Estimates for ideal, clean interfaces

BaSrTi2O6(100) (I4mm) [perovskite (110)] covered by Zr5Ge3(10-10) (P63/mcm) by ML-r2SCAN+rVV10 (remark: this method failed a lab check: work of separation) => work of separation 2.6 J/m^2
LuIr2(111) (Fd-3m) covered by AuZn(111) (Pm-3m) by ML-r2SCAN+rVV10 => work of separation 3.2 J/m^2